{"compound": "Zn4Te3Se", "space_group": "P-43m", "system": "interstitial Se (Se_i) diffusion, path: the easiest", "method": "ML-r2SCAN+rVV10 on a learned potential's paths", "migration barrier [eV]": 0.67}